Estimated by a model fitted to DFT

When vacancy-mediated fluorine diffusion in TiO2 (I41/amd) (anatase, on O's site, paired with a vacancy of O, charge +3) is calculated with ML-estimated HSE06, the migration energy is 1.29 eV. We ran ML-HSE06 on Ga at a site normally held by Al and the Ti_Al substitutional defect on neighbouring sites in θ-Al2O3 (remark: shallow levels aren't counted) and found that its transition level above valence band (+1/0) is 3.66 eV. We ran estimated HSE06 on B at a site normally held by Ge as a nearest neighbour of a single P atom replacing Ge in SiGe, ordered as zinc blende (the real alloy is random) and found that its binding energy (positive if they attract) (between neutral defects) is 1.3 eV. When Ag atom at an interstitial site carrying total charge 0 in LiTaO3 (R3c) (rhombohedral) is calculated with ML-estimated r2SCAN, the activation energy for migration is 1.27 eV. When Sn on Si's site next to Y on Si's site in β-Si3N4 (P63/m) is calculated with surrogate HSE06, the reaction energy gain for Sn_Si(0) + Y_Si(+1) → Sn_Si–Y_Si(+1) is 0.2 eV. We ran ML-HSE06 on B in place of one Sn atom paired with a Be_Sn substitution in rutile SnO2 (remark: shallow levels aren't counted) and found that its (+1/0) level measured from the valence band maximum is 0.64 eV. We ran estimated HSE06 on Ta at a La site beside substitutional N on the O sublattice in hexagonal La2O3 and found that its fixed-charge binding energy for N_O(-1) + Ta_La(+2) → N_O–Ta_La(+1) is 0.88 eV. When Y in place of one Si atom paired with a C_i interstitial in 4H-SiC is calculated with ML-HSE06 (remark: shallow levels aren't counted), the energy of the -1/-2 transition below the conduction band bottom is 0.21 eV. We ran ML-predicted r2SCAN on In on the Zr site paired with a Zr vacancy in ZrN (Fm-3m) (rock-salt) and found that its migration barrier is 3.86 eV. We ran ML-estimated HSE06 on a Ni_Ge substitution next to a S_O substitution in quartz-type GeO2 and found that its binding energy evaluated at the conduction band's bottom is 0.92 eV. When the first-neighbour pair formed by the B_Hf substitutional defect and one Zn atom in place of a host Zr atom in HfZrO4 (Pc) (an ordered alloy) is calculated with ML-predicted HSE06 (remark: shallow levels aren't counted), the ε(-3/-5) above the valence band maximum is 5.47 eV. We ran ML-predicted HSE06 on Li at an interstitial site with the S_C substitutional defect as its nearest neighbour in diamond (remark: shallow levels aren't counted) and found that its 0/-1 ionization level above the VBM is 4.69 eV. We ran ML-estimated HSE06 on a Mn_i interstitial beside Cu replacing a B atom in zinc-blende BN and found that its binding energy (positive if they attract) (Cu_B(0) + Mn_i(+2) → Cu_B–Mn_i(+2)) is 2.99 eV. We ran surrogate r2SCAN on Zn-site As with an adjacent Zn vacancy, q = -1 in zinc-blende ZnSe and found that its hopping barrier for long-range diffusion is 1.74 eV. When the nearest-neighbour configuration of N on the As sublattice and an interstitial Ni atom in cubic BAs (F-43m) is calculated with surrogate HSE06 (remark: shallow levels aren't counted), the 0/-1 charge-state transition energy above the VBM is 1.53 eV. We ran ML-estimated HSE06 on an extra, interstitial H atom beside substitutional Nb on the Ga sublattice in beta-Ga2O3 (C2/m) and found that its stabilization energy of the pair in Nb_Ga(0) + H_i(+1) → Nb_Ga–H_i(+1) is 0.12 eV. When a complex of Be at an Al site and K at an Al site in zinc-blende AlAs (F-43m) is calculated with estimated HSE06, the binding energy associated with Be_Al(-1) + K_Al(0) → Be_Al–K_Al(-1) is 0.5 eV. We ran ML-estimated HSE06 on an extra O atom between lattice sites paired with one La atom in place of a host Zr atom at nearest-neighbour distance in ZrSiO4 (I41/amd) and found that its neutral-state association energy is 1.36 eV. We ran estimated HSE06 on substitutional As on the Zn site immediately neighbouring an interstitial Zn atom in wurtzite ZnO and found that its fixed-charge binding energy for As_Zn(+1) + Zn_i(+2) + e⁻ → As_Zn–Zn_i(+2) is 0.08 eV. We ran ML-HSE06 on a Zr_Hf substitution next to a Hf_i interstitial in monoclinic HfO2 (P21/c) (remark: shallow levels aren't counted) and found that its ε(+2/+1) − E_V is 4.43 eV. We ran estimated HSE06 on the Sb_Zn-Na_i pair in InGaZnO4 (P2/m) (an ordered alloy) and found that its binding energy at E_F = mid-gap is -1.5 eV. We ran ML-predicted HSE06 on the O_S-Co_i pair in sphalerite (ZnS) and found that its binding energy (positive if they attract) (O_S(0) + Co_i(-1) → O_S–Co_i(-1)) is 0.51 eV. When a single Ag atom replacing Si and the V_O defect on neighbouring sites in α-quartz SiO2 is calculated with ML-HSE06, the fixed-charge binding energy (q = +1) is 5.13 eV. We ran estimated r2SCAN on vacancy-mediated Ta diffusion in GaN (P63mc) (wurtzite, on Ga's site, paired with a vacancy of Ga, charge -2) and found that its hopping barrier for long-range diffusion is 2.45 eV.